# ML estimates for possibly hypothetical materials (not simulated directly)

When Sr6InP2 [P-62m] is calculated with ML-r²SCAN, the Im ε_inter at ħω = 5 eV is 4.86.

We ran ML-r²SCAN+rVV10 on Sr3GeO [I4/mcm] and found that its hole effective mass in the ab plane is 0.252 m₀.

When Mg9Sc8Al27Co12 [P63/mmc] is calculated with ML-r²SCAN, the solar absorptance of an opaque sample is 41.0 %.

When K9NaCr3FeS11 [C2/m] (for T = 300 K) is calculated with ML-r²SCAN+rVV10, the median relaxation time of heat-carrying phonons is 5.6 ps.

When the IrVSe(100) surface [P213] is calculated with ML-r²SCAN, the estimated surface gap is 0.26 eV.

We ran ML-r²SCAN on Ba3ThZr3Ga16CoSi6 [P4mm] and found that its worst-axis ρ_0λ is 124 ×10⁻¹⁶ Ω m².

We ran ML-r²SCAN on Nd2Zr3C9N18 [P3] (at 300 K) and found that its median relaxation time of heat-carrying phonons is 5.0 ps.

When PdSb4 [P-3m1] is calculated with ML-r²SCAN+rVV10, the cell volume per atom is 26.2 Å3/atom.